# Output of a DFT surrogate for real and hypothetical materials

At the ML-r²SCAN, quasi-harmonic to first order level, Cs2NaLuF6 in Cc shows a mean linear thermal expansion at 300 K by r2SCAN of 26.8 10⁻⁶/K.
At the ML-r²SCANh level, CaHg2O2 in C2/m shows an energy of formation of -1.45 eV/atom.
According to ML-hybrid DFT (HSE06), Y3AgSiS7(10-10) surface in P63 (from the bulk band edges) has an ionization energy of 6.29 eV.
According to ML-DFT (r2SCAN), Tl/β-Ga2O3(-201) has an interface energy of 1.00 J/m².